# Machine-learning estimates for materials that may not exist (not calculations)

When Li9GaTe6Au4S2 (space group P-1, triclinic) is calculated with ML-DFT (r2SCAN), the ε(0) is 14. When C3H5N5O3Ba (space group P1, triclinic) is calculated with ML-r2SCAN and r2SCAN+rVV10, the ε(0) is 5.8. We ran ML-DFT (r2SCAN) on IrPS (space group Pbca, orthorhombic) and found that its ε(0) is 16. We ran ML-r2SCAN and r2SCAN+rVV10 on Ba2HfTe2S2 (space group I4/mmm, tetragonal) and found that its ε(0) is 24. When K3NdSi2O7 (space group P6_3/mcm, hexagonal) is calculated with ML-DFT (r2SCAN), the ε(0) is 9. We ran ML-r2SCAN+U and HSE06 on SrMgFeF7 (space group Cc) and found that its ε(0) is 9. When CaZnCoF6 (calcium zinc cobalt fluoride) (space group P-31c, trigonal) is calculated with ML-r2SCAN+U and HSE06, the ε(0) is 7. When Bi2TiO5 (space group Cmcm) is calculated with ML-r2SCANh, the ε(0) is 42. We ran ML-r2SCAN and r2SCAN+rVV10 on SbF5 (space group C2/c) and found that its ε(0) is 4.9. When Li2ZrWO6 (space group R3) is calculated with ML-hybrid DFT (HSE06), the ε(0) is 33. When CrRhBr6 (chromium rhodium bromide) (space group C2, monoclinic) is calculated with ML-r2SCAN+U+rVV10 and HSE06, the ε(0) is 6.0. We ran ML-r2SCAN+U and HSE06 on Mn3Nb2O8 (space group I41/a) and found that its ε(0) is 47. When FeAs2 (iron arsenide) (space group Pnnm, orthorhombic) is calculated with ML-HSEsol, the ε(0) is 31. We ran ML-DFT (r2SCAN) on RbHf2(TaO4)3 (space group R-3c, rhombohedral) and found that its ε(0) is 20. We ran ML-r2SCAN+rVV10 on PAs2 (space group Pbam, orthorhombic) and found that its ε(0) is 10. When Lu2W2O7 (lutetium tungsten oxide) (space group P2_1/c, monoclinic) is calculated with ML-DFT (r2SCAN), the ε(0) is 21. When NaCrSe2 (space group R-3m) is calculated with ML-r2SCAN and r2SCAN+rVV10, the ε(0) is 12. When Sr3ZnTa2O9 (strontium zinc tantalum oxide) (space group P-3m1, trigonal) is calculated with ML-r2SCANh, the ε(0) is 49. We ran ML-r2SCAN+U, with HSE06's ε∞ on NaGdZr2O6 (sodium gadolinium zirconium oxide) (space group Pmc2_1, orthorhombic) and found that its ε(0) is 32. When BaAl3BP6O22 (space group R3, rhombohedral) is calculated with ML-hybrid DFT (HSE06), the ε(0) is 7. We ran ML-DFT (r2SCAN) on AgCa2SbO4 (space group I-42m, tetragonal) and found that its ε(0) is 12. We ran ML-r2SCAN+U and HSE06 on ScMoF6 (scandium molybdenum fluoride) (space group Fm-3m, cubic) and found that its ε(0) is 5.3. We ran ML-r2SCAN and r2SCAN+rVV10 on RhAsSe (space group P2_13, cubic) and found that its ε(0) is 22. We ran ML-DFT (r2SCAN) on Zr3O3N2 (space group Cm) and found that its ε(0) is 19.